Machine-learning estimates, not calculations

{"formula": "Na3OCl(110) [Pm-3m]/MgSe2(110) [Pa-3]", "xc": "ML-predicted r2SCAN+rVV10", "work of separation [J/m²]": 1}